Estimates, from a fitted model

Table. ML-estimated atomic volume [Å³].
AlH3NF3 is 8.27
Zn0.85Cd0.15H2 (P42/mnm, No. 136) is 11.36
GaNa2As2 is 24.0
TbKF4 is 15.05
ZnKSi3O8 is 14.08
FeCd3SbO7 is 12.08
Eu3Ce2S4O14 is 13.62
LaCs2Br5 is 38.8
Al3TaBa3Ge2O14 is 14.33
lithium gadolinium tetraphosphate is 12.40
Bi5Ca2BrO9 is 17.71
As0.96V0.04H7C4S2O2 is 11.84
Cs3W3Br23Zn is 33.2
Tb6FeTe2 is 26.6
Ba3RbH8Cl7O4 is 18.09
CsPIn0.01Pb0.99S4 is 28.4
Ni2Hf3O9F16 (P63/mmc, No. 194) is 13.99
CrH12S6Cl3 is 15.18
Si31Pt20 is 15.64
ZnAg2Sr2P3 is 21.6
NaBaAsSe3 is 29.2
H4SrC4SO4 is 11.17
K0.08Zn2H9.92C2N2O7 is 9.46
Sc0.8Al0.2F3 is 14.76